Learned estimates of DFT results for possibly hypothetical materials (not first-principles results).

crystal; functional; remark; result
In0.75Ga0.25As0.5Sb0.5–GaAs0.5P0.5 heterointerface, pseudomorphic on InAs(001); ML-HSE06 + spin-orbit coupling; this method failed a lab check; VBM of In0.75Ga0.25As0.5Sb0.5 relative to GaAs0.5P0.5 0.20 eV
Zn0.1875Cd0.8125Se/In0.8125Ga0.1875As0.6875P0.3125 on Hg0.125Mg0.875Se(001); ML-HSE06 + spin-orbit coupling; this method failed a lab check; VBM of Zn0.1875Cd0.8125Se relative to In0.8125Ga0.1875As0.6875P0.3125 -0.67 eV
In0.875Ga0.125As–In0.4375Al0.5625As heterointerface, pseudomorphic on In0.875Ga0.125As(001); ML-HSE06 + spin-orbit coupling; this method failed a lab check; VBM of In0.875Ga0.125As relative to In0.4375Al0.5625As 0.17 eV
In0.75Al0.1875Ga0.0625Sb–MgS0.0625Te0.9375 heterointerface, pseudomorphic on InSb(110); ML-HSE06 + spin-orbit coupling; this method failed a lab check; VBM of In0.75Al0.1875Ga0.0625Sb relative to MgS0.0625Te0.9375 1.42 eV
Zn0.4375Cd0.5625Se0.625Te0.375–In0.5625Ga0.4375As0.5625P0.4375 heterointerface, pseudomorphic on GaAs(001); ML-HSE06 + spin-orbit coupling; this method failed a lab check; VBM of Zn0.4375Cd0.5625Se0.625Te0.375 relative to In0.5625Ga0.4375As0.5625P0.4375 -0.03 eV
GaAs/In0.125Al0.3125Ga0.5625As on AlAs0.75P0.25(001); ML-HSE06 + spin-orbit coupling; this method failed a lab check; VBM of GaAs relative to In0.125Al0.3125Ga0.5625As 0.11 eV
AlAs0.375P0.375Sb0.25–In0.4375Ga0.5625P heterointerface, pseudomorphic on InAs(110); ML-HSE06 + spin-orbit coupling; this method failed a lab check; VBM of AlAs0.375P0.375Sb0.25 relative to In0.4375Ga0.5625P 0.03 eV
In0.5Al0.5As–In0.3125Ga0.6875P heterointerface, pseudomorphic on GaAs(001); ML-HSE06 + spin-orbit coupling; this method failed a lab check; VBM of In0.5Al0.5As relative to In0.3125Ga0.6875P 0.30 eV